Estimates from a network trained on simulations for materials that may not exist (not simulated directly):

[ML-r²SCAN] Mg₈Cd₂SiSn₂Rh₂ (C2/m): predicted band-gap energy = 0.00 eV